ML estimates for materials that may not exist (not first-principles results):

formula; symmetry; functional; work function Φ [eV]
Y4Mo2Ga3C3 (0 0 1); C2/c, #15; ML-r2SCAN; 3.44